Estimates, from a fitted model

Columns: ML-estimated Debye temperature [kelvins]; ML-estimated volume modulus [GPa]
LaNiCN is 390 135
FeCs2Te2 is 116 14.8
Sc-Al-Re compound Sc₃Al₃Re₂ is 353 128
AlCrSe₃ (aluminum chromium selenide) is 240 36.6
CaCu₂As₂ (calcium copper arsenide) is 281 74
CaAl₂As₂ (calcium aluminum arsenide) is 363 63
LiPrSi₂ (lithium praseodymium silicide) is 407 70
CdZnPF is 288 71
Eu₂Ga₄Bi₆Te₁₇ (europium gallium bismuth telluride) is 156 32.2
V-Fe compound V₂Fe is 531 201
Pr-Fe-In compound Pr₃Fe₄In₄ (Immm, orthorhombic) is 234 71
AlAgGe is 298 86
Si₀.₁Mo₀.₉ is 433 261
Ni₂SO is 395 127
Ti-Pd-Mg compound TiPdMg (P6̄2m, hexagonal) is 293 104
Ba₂ZnAs₂O₆ is 296 58
HfNi2O4 is 488 190
Rb₂Os₂O₇ (rubidium osmium oxide) is 228 39.5
Pr-Mg-Mn compound PrMgMn₄ (F4̄3m, cubic) is 294 69
CuH₅SeN₆ is 276 15.4
Pt-Bi compound Pt₃Bi is 182 188
RbHoCdTe3 is 145 21.2
Ca-Mg-Sc compound Ca₅MgSc₆ is 295 33.5
Fe₃Al₀.₅Ge₀.₅ (iron aluminum germanide) (P6₃/mmc, hexagonal) is 423 134